Machine-learning estimates for possibly hypothetical materials:

monoclinic AlCuAg2F7 (C2/c), neutral silver vacancy defect, Ag-rich; ML-r²SCAN; defect formation energy 0.82 eV
monoclinic InFe2O4 (Cm), neutral indium vacancy defect, In-rich; ML-r²SCAN; defect formation energy 1.65 eV
Li3Mg2ZnAs3 (P3m1), neutral Zn vacancy, Zn-rich; ML-r²SCAN; defect formation energy 1.84 eV
BaSnSi3O9 (P-6c2), neutral Ba vacancy, Ba-rich; ML-r²SCAN; defect formation energy 11.80 eV
hexagonal LaSi2 (P6/mmm), neutral silicon vacancy defect, Si-rich; ML-r²SCAN; defect formation energy -0.11 eV
RaPdO2 (Cmcm), neutral O vacancy, O-rich; ML-r²SCAN; defect formation energy 3.09 eV
cubic Sc8Mn3Ge5 (Pm-3m), neutral manganese vacancy defect, Mn-rich; ML-r²SCAN; defect formation energy 0.22 eV
trigonal Sc2Y6N (P-3m1), neutral nitrogen vacancy defect, N-rich; ML-r²SCAN; defect formation energy 4.07 eV